Machine-learning estimates, not calculations

Compound	Theory	Remark	Result
Zr5Te6 (10-10)/Li2S (111) stack	ML-r2SCAN+rVV10	this method failed a lab check: work of separation	work of separation (WoS) 0.3 J m⁻²
Cu3Au(111) on Ga2O3(11−20) (corundum structure)	ML-r2SCAN+rVV10	this method failed a lab check: a work of adhesion's change between two substrates	interfacial cleavage energy 1.2 J m⁻²